Rough figures, taken from calculations and perturbed at random.

As for a hydrogen interstitial defect next to a fluorine-site vacancy in CaF2 (Fm-3m, No. 225) (remark: the atom fills the vacancy), the metastable donor level (0/+1) below E_c with approximate HSE06 comes out at about 6.33 eV.
The approximate HSE06 result for the metastable triple acceptor level (−3/−2) below E_c of a fluorine interstitial defect next to hafnium-site tin in monoclinic HfO2 (remark: Sn_Hf–F_i can rearrange into a lower defect) is about 1.4 eV.
Approximate HSE06 puts the metastable acceptor level (−1/0) below E_c for Ga on Al's site in α-Al2O3 (R-3c) at about 0.51 eV.
Applied to a hydrogen interstitial defect next to beryllium-site boron in bromellite (BeO), approximate HSE06 gives the metastable triple acceptor level (−3/−2) below E_c as 1.23 eV.
When a native oxygen interstitial next to gallium-site silicon in β-Ga2O3 (C2/m, No. 12) is treated with approximate HSE06, the metastable acceptor level (−1/0) below E_c is 1.94 eV.
As for zirconium-site tantalum next to oxygen-site carbon in baddeleyite (ZrO2), the metastable donor level (0/+1) below E_c with approximate HSE06 comes out at 2.73 eV.
In this work, the metastable donor level (0/+1) below E_c for an arsenic-site vacancy next to arsenic-site nitrogen in cubic GaAs (remark: N_As–v_As can rearrange into a lower defect) at the approximate HSE06 level is 0.5 eV.
When an antimony-site vacancy next to a gallium-on-antimony antisite in zinc-blende GaSb (F-43m, No. 216) (remark: Ga_Sb–v_Sb(-3) can rearrange into a lower defect; the host may rearrange around Ga_Sb–v_Sb(-3); Ga_Sb–v_Sb can rearrange into a lower defect) is treated with approximate HSE06, the metastable triple acceptor level (−3/−2) below E_c is about -0.17 eV.
Approximate HSE06 metastable transition level (+4/+5) below E_c for N on O's site next to interstitial H in HfSiO4 (I41/amd): 6.40 eV.
If you need the metastable double acceptor level (−2/−1) below E_c for a germanium-site vacancy next to oxygen-site fluorine in argutite (GeO2) (remark: F_O–v_Ge can rearrange into a lower defect), approximate HSE06 gives about 2.56 eV.
